Machine-learning estimates, not calculations

surrogate r2SCAN+rVV10 predicts that R$\bar{3}$m Y$_2$C(0001) on R$\bar{3}$m Ca$_2$AsI(0001) (remark: this method failed a lab check: work of separation) has an interfacial work of separation of 0.71 J m⁻².
surrogate r2SCAN+rVV10 predicts that P$\bar{3}$m1 CaI$_2$(0001) on R$\bar{3}$m KErS$_2$(0001) has an interfacial work of separation of 0.15 J m⁻².
surrogate r2SCAN+rVV10 gives F$\bar{4}$3m InSb(111)B on P$\bar{3}$m1 CaMg$_2$Bi$_2$(0001) an interfacial work of separation of 0.97 J m⁻².
surrogate r2SCAN+rVV10 predicts that Fd$\bar{3}$m LuRh$_2$(110) on Fm$\bar{3}$m Pt(111) has an interfacial work of separation of 4.4 J m⁻².